A fitted model's guesses for known or invented materials (not calculations).

single-layer tungsten disulfide/a-N<sub>2</sub>O<sub>5</sub> interface; ML-r²SCAN with hybrid band edges (remark: a learned potential made the glass; this method failed a lab check); electron barrier: 1.24 eV
fcc copper, dilute Co impurity; ML-r2SCAN; heat of solution from its element: 0.53 eV
C6H2N6O2 in P21/c; ML-r²SCAN+rVV10; estimated band gap: 2.73 eV
ordered W<sub>0.5</sub>Mo<sub>0.5</sub>S<sub>2</sub> in Cmm2, orthorhombic, Ni substituting for W (Ni<sub>W</sub>), in the growth that favours it most; ML-r²SCAN+rVV10 with HSE06 band edges (remark: further charges may be stable); formation energy with Fermi level in mid gap: 2.65 eV